Surrogate-model predictions for real and hypothetical materials:

When orthorhombic RbPSeO₂ [Immm, #71] is calculated with ML-r2SCAN + spin-orbit coupling, the spin splitting Δ_CB is 0.0 meV.
When orthorhombic Sr₂CrCu₂GaO₇ [Ima2, #46] is calculated with ML-r2SCAN and HSE06, the largest longitudinal component of the piezoelectric stress tensor in any direction is 0.42 C/m².